La$_6$Ge$_2$SnSe$_3$ (C2/m) | ML-r²SCAN+rVV10 | plasma frequency: 1.31 eV
Ir$_3$Si$_2$ (P$\bar{3}$m1), $\mathrm{V_{Ir}}^{0}$, iridium-rich environment | ML-r2SCAN | formation enthalpy: 2.09 eV
amorphous SiO$_2$/HfO$_2$ with a mixed-oxide dipole layer (75% Pr, 25% P) | ML-r2SCAN (remark: a learned potential made the glass; this method failed a lab check; the HfO2 is largely crystalline) | gate threshold voltage shift: -0.520 V
Ir$_2$CuAl (P4/mmm) | ML-r2SCAN | plasma frequency: 6.51 eV
Sr$_2$Ca$_4$TiO$_8$ (Cmc2$_1$) | ML-DD-r²SCANH with spin-orbit coupling | predicted band gap: 6.55 eV
ZnAl$_2$GeSe$_6$ (P$\bar{3}$1m) | ML-r²SCAN+rVV10 (remark: without LO-TO splitting) | ω$_{max}$(Γ): 375 cm⁻¹
CuHgSbSe3 (P213) | ML-r2SCAN (remark: without LO-TO splitting) | ω$_{max}$(Γ): 225 cm⁻¹
amorphous SiO2/HfO2 with an oxide layer of 75% Nb and 25% Co | ML-r2SCAN (remark: a learned potential made the glass; this method failed a lab check; the HfO2 is largely crystalline) | gate threshold voltage shift: -0.207 V
monoclinic ScTaO$_4$(010)/hexagonal GaS(0001) stack | ML-r²SCAN+rVV10 with HSE06 band edges | valence band offset ΔE$_v$ (positive if lower in GaS): -1.91 eV
Ge$_3$Rh$_3$In (Ibam) | ML-r2SCAN | enthalpy of formation: -0.41 eV per atom
(001) ZnRh$_2$O$_4$ surface (Pnma) | ML-r²SCAN+U | ionization potential: 5.27 eV
orthorhombic GeS(100)/orthorhombic BiTaO$_4$(010) stack | ML-r²SCAN+rVV10 with HSE06 band edges | valence band offset ΔE$_v$ (positive if lower in BiTaO$_4$): 1.41 eV
cubic Ba$_2$MgWO$_6$(100)/CdZrN$_2$(001) (P4/nmm) interface | ML-r²SCAN+rVV10 (remark: this method failed a lab check) | work per unit area to separate the interface into two free surfaces: 2.31 J/m2
V$_3$Mo/amorphous Al$_2$O$_3$ interface | ML-r2SCAN (remark: a learned potential made the glass; this method failed a lab check) | eWF: 3.89 eV
FrCoCl$_3$ (P6$_3$/mmc) | ML-r²SCAN+U+rVV10 | enthalpy of formation: -1.60 eV per atom
Ga2Se3 (Cc), Zn on Ga's site, in the growth that favours it most | ML-r²SCAN with HSE06 band edges (remark: further charges may be stable) | energy of defect formation with the Fermi level at the gap centre: 0.18 eV
Ti$_{39}$Ni$_2$Se$_{26}$ (P$\bar{3}$m1) | ML-PBEsol | enthalpy of formation: -1.01 eV per atom
Sc4TlS2 (Cmcm), (010) surface | an ML model of the study of adsorption in HSE06 (starting from r²SCAN's structures) | DFT-HSE06 adsorption energy of atomic hydrogen: -1.06 eV
Na$_3$PaSn$_2$S$_6$ (C2/m) | ML-r2SCAN | CBM effective mass: 20.3 m_e
tetragonal TiAl$_3$(101) on top of cubic SiC$_2$N$_4$(100) | ML-r²SCAN+rVV10 with HSE06 band edges (remark: this method failed a lab check) | n-SBH: 2.68 eV
amorphous Si49La46Y5 oxynitride with 13% N | ML-r2SCAN (remark: a learned potential made the glass) | predicted bandgap with tail states: 3.70 eV
Cu$_3$VTe$_4$ (P$\bar{4}$3m) | ML-r²SCAN+rVV10 | isotropic average of the lattice thermal conductivity tensor at 300 K without isotopic disorder (phonon Boltzmann equation, r2SCAN meta-GGA): 7.0 W/(m K)
K$_8$Ga$_2$O$_7$ (P2$_1$/c) | ML-r2SCAN | predicted band gap: 2.92 eV
BaTiO3/NaSbO3 on SrTiO3(001) | an ML model of a dielectric-dependent hybrid + SOC (remark: this method failed a lab check) | valence band offset ΔE$_v$ (positive if lower in NaSbO$_3$): 1.14 eV